Surrogate-model predictions

hafnium diboride (0001) [P6/mmm] with a Ta5B6(010) [Cmmm] overlayer
functional: ML-predicted r2SCAN+rVV10
work of separation: 6.29 J/m²

osmium diantimonide (110) [Pnnm] with a diplatinum silicide (112) [I4/mmm] overlayer
functional: ML-predicted r2SCAN+rVV10
remark: this method failed a lab check: work of separation
work of separation: 1.69 J/m²

Cu3Au(111) [Pm-3m] with a CoPt(100) [P4/mmm] overlayer
functional: ML-predicted r2SCAN+rVV10
work of separation: 3.24 J/m²

iridium triarsenide (110) [Im-3] with an AlInAs2(112) [P-4m2] [zincblende (110)] overlayer
functional: ML-predicted r2SCAN+rVV10
work of separation: 1.34 J/m²

tantalum nitride (10-10) [P-6m2] with a dimolybdenum nitride (100) [I4_1/amd] overlayer
functional: ML-predicted r2SCAN+rVV10
work of separation: 3.94 J/m²

YAg(100) [Pm-3m] with a thorium monotelluride (110) [Pm-3m] overlayer
functional: ML-predicted r2SCAN+rVV10
work of separation: 1.67 J/m²

tungsten carbide (10-10) [P-6m2] with an YCu5(10-10) [P6/mmm] overlayer
functional: ML-predicted r2SCAN+rVV10
work of separation: 3.84 J/m²

gallium(010)/rhenium trioxide (110) (rhenium trioxide type)
functional: ML-predicted r2SCAN+rVV10
remark: this method has passed no lab check, and failed one on pairs that react
work of separation: 0.97 J/m²

tin(100)/calcium stannate (001) (orthorhombic perovskite type)
functional: ML-predicted r2SCAN+rVV10
remark: this method failed a lab check: a work of adhesion's change between two substrates
work of separation: 1.01 J/m²

Pm-3m ScRh3(100) on I4/mcm Co2B(101)
functional: ML-predicted r2SCAN+rVV10
work of separation: 4.47 J/m²

indium(110) [I4/mmm] with a Ti3AlN(100) [Pm-3m] overlayer
functional: ML-predicted r2SCAN+rVV10
work of separation: 1.91 J/m²

Al3Sc(111)/Zr-terminated zirconium tin carbide (0001) (211 MAX type)
functional: ML-predicted r2SCAN+rVV10
remark: this method has passed no lab check, and failed one on pairs that react
work of separation: 3.26 J/m²

Ti2GaN(0001) [P6_3/mmc] with a niobium-germanium(100) [Pm-3n] overlayer
functional: ML-predicted r2SCAN+rVV10
work of separation: 4.43 J/m²

BaMg2P2(0001) [P-3m1] with a copper aluminum diselenide (110) [I-42d] overlayer
functional: ML-predicted r2SCAN+rVV10
work of separation: 0.83 J/m²

zirconia(111) [Fm-3m] with a lead(111) [Fm-3m] overlayer
functional: ML-predicted r2SCAN+rVV10
remark: this method failed a lab check: work of separation
work of separation: 0.59 J/m²

lanthanum phosphide (100) [Fm-3m] with a hafnium carbide (100) [Fm-3m] overlayer
functional: ML-predicted r2SCAN+rVV10
remark: this method failed a lab check: work of separation
work of separation: 0.96 J/m²

barium fluoride (110) [Fm-3m] with a nickel nitride (10-11) [P6_322] overlayer
functional: ML-predicted r2SCAN+rVV10
remark: this method failed a lab check: work of separation
work of separation: 1.09 J/m²

P-6m2 TaN(11-20) on R-3c Ga2O3(0001)
functional: ML-predicted r2SCAN+rVV10
remark: this method failed a lab check: work of separation
work of separation: 2.61 J/m²

P63/mmc Hf3Al3C5(0001) on Pm-3m LaCd(111)
functional: ML-predicted r2SCAN+rVV10
work of separation: 2.39 J/m²

cobalt(111) [Fm-3m] with a titanium monosilicide (210) [Pnma] overlayer
functional: ML-predicted r2SCAN+rVV10
work of separation: 3.87 J/m²

Fm-3m LaSe(100) on I-42d CdSiAs2(101)
functional: ML-predicted r2SCAN+rVV10
remark: this method failed a lab check: work of separation
work of separation: 0.97 J/m²

silver(110) [Fm-3m] with a molybdenum dioxide (100) [P4_2/mnm] overlayer
functional: ML-predicted r2SCAN+rVV10
work of separation: 0.87 J/m²

Pm-3n V3Sb(111) on Im-3m Fe(110)
functional: ML-predicted r2SCAN+rVV10
work of separation: 4.6 J/m²

strontium titanate (110) [Pm-3m] with a titanium dioxide (112) [I4_1/amd] overlayer
functional: ML-predicted r2SCAN+rVV10
work of separation: 1.59 J/m²

Zr3GeO8(001) [I-42m] with a Ru2Si(010) [Pnma] overlayer
functional: ML-predicted r2SCAN+rVV10
remark: this method failed a lab check: work of separation
work of separation: 1.54 J/m²

hafnium oxide (001) [P4_2/nmc] with a calcium molybdate (001) [I4_1/a] overlayer
functional: ML-predicted r2SCAN+rVV10
work of separation: 1.4 J/m²

rhenium(10-11) [P6_3/mmc] with a platinum diselenide (0001) [P-3m1] overlayer
functional: ML-predicted r2SCAN+rVV10
work of separation: 2.19 J/m²

Y6WO12(01-12) [R-3] with a magnesium silicon nitride (100) [Pna2_1] overlayer
functional: ML-predicted r2SCAN+rVV10
work of separation: 2.01 J/m²

tin monosulfide (100) [Pnma] with an AuZn(111) [Pm-3m] overlayer
functional: ML-predicted r2SCAN+rVV10
remark: this method failed a lab check: work of separation
work of separation: 0.84 J/m²

zinc telluride (100) [F-43m] with a cobalt(100) [Fm-3m] overlayer
functional: ML-predicted r2SCAN+rVV10
remark: this method failed a lab check: work of separation
work of separation: 1.56 J/m²

Fm-3m Fe3Al(100) on Pnma GaO2H(100)
functional: ML-predicted r2SCAN+rVV10
remark: this method failed a lab check: work of separation
work of separation: 1.26 J/m²

boron phosphide (110) [F-43m] with a xenon(110) [Fm-3m] overlayer
functional: ML-predicted r2SCAN+rVV10
work of separation: 0.19 J/m²